The following values are all machine-learning estimates of the named functional's results, rather than calculations or measurements. Some random noise has been added.

The predicted binding energy (positive if they attract) (between neutral defects) for an Au–Se defect pair (Au_i–Se_C) in 4H-SiC, using ML-estimated HSE06, is 1.56 eV.
In ML-estimated HSE06, the neutral binding energy (referenced to the two isolated neutral defects, positive if pairing is favoured) associated with the first-neighbour pair formed by a single Pd atom replacing W and an empty W lattice site in 1L-WSe$_{2}$ is about 0.5 eV.
If ML-estimated HSE06 is used for a complex of Hf at an interstitial site and C on the O site (Hf$_{i}$–C$_{O}$) in rutile SnO$_2$, the resulting complex binding energy for neutral pair from neutral constituents (energy released on pairing) is 3.71 eV.
According to ML-estimated HSE06, the association energy for neutral defects (isolated defects minus complex) for the (V_Si + Cr_Zr) complex in zircon (ZrSiO4) equals about 3.5 eV.
With ML-estimated HSE06, the binding energy (positive if they attract) (between neutral defects) for a defect pair of Cu at the Hf position and vanadium at an interstitial site in hafnium silicate (HfSiO4) (I41/amd) is 7.31 eV.
The binding energy of the complex (neutral defects, > 0 is attractive) for Ba on the Si site paired with interstitial H in quartz (SiO2) (P3_221, trigonal), according to ML-estimated HSE06, is 7.12 eV.
ML-estimated HSE06 puts the E_bind for neutral defects (positive if bound) for the (Nbᵢ–Br_S) defect complex in tungstenite (tungsten disulfide) (P6₃/mmc) at about 0.11 eV.
Question: For Ga on Ti's site next to interstitial Pd in anatase TiO2 (I41/amd), what is the binding energy E$_b$ (neutral defects, > 0 is attractive) in ML-estimated HSE06? Answer: 3.41 eV.
System: the B-Sc pair (Bᵢ–Sc_B) in c-boron nitride; functional: ML-estimated HSE06; binding energy (positive if they attract) (between neutral defects): about 0.44 eV.
The ML-estimated HSE06 functional places the E_b (neutral pair from neutral constituents, energy released on pairing) for the arsenic-lanthanum pair (As_W–La_W) in 2H-WSe₂ (P6₃/mmc) at 1.0 eV.
According to ML-estimated HSE06, the binding energy (positive if they attract) (between neutral defects) for a Bi-for-Te substitution complexed with Pt in an interstitial position in Te1 Zn1 equals about 2.1 eV.
With ML-estimated HSE06, the binding energy (positive if they attract) (between neutral defects) for a Mn_Mo-Nb_Mo pair in molybdenite (MoS2) (P6_3/mmc) is 0.6 eV.
ML-estimated HSE06 | the Mo–Fe complex (Mo_{Be}–Fe_{Be}) in bromellite (beryllium monoxide) | binding energy (positive if they attract) (between neutral defects) | 2.38 eV
For the binding energy (positive if they attract) (between neutral defects) of the Cl_N-S_i complex in h-BN (P63/mmc), ML-estimated HSE06 yields about 7.54 eV.
